Ni3Sn4(20-1) on top of SrIn2P2(0001) | ML-r²SCAN+rVV10 with HSE06 band edges (remark: this method failed a lab check) | n-SBH 0.9 eV
GaP/Al0.5Ga0.5As0.6875P0.3125 heterojunction, pseudomorphic on InP(001) | ML-HSE06 with spin–orbit coupling (remark: this method failed a lab check) | valence band lineup (GaP measured from Al0.5Ga0.5As0.6875P0.3125) 0.1 eV
MnCd3Te4 (010) surface (space group Pmm2, orthorhombic) | ML-DFT (r2SCAN) | surface energy 0.3 J/m^2
Sn3In9Cr4Se24 (space group R3, rhombohedral) | ML-DFT (r2SCAN) | shear modulus G 19 GPa